- In11 Mn1 Y1 (No. 12): ML-r2SCAN meta-GGA G-modulus 12.2 GPa
- As2 Ca1 Hg2 (No. 160): ML-r2SCAN meta-GGA G-modulus 20.3 GPa
- La1 Zr2 (No. 58): ML-r2SCAN meta-GGA G-modulus 27.4 GPa
- Cu2 Hg2 Ti1 (No. 139): ML-r2SCAN meta-GGA G-modulus 28.1 GPa
- CuBi2Te4 (I-42m): ML-r2SCAN+rVV10 G-modulus 8.4 GPa
- Cs1 Cu1 Np1 S3 (No. 63): ML-r2SCAN+rVV10 G-modulus 24.6 GPa
- Gd1 Te6 Tl9 (No. 87): ML-r2SCAN+rVV10 G-modulus 15.2 GPa
- Os2VGe (Fm-3m): ML-r2SCAN+rVV10 G-modulus 124 GPa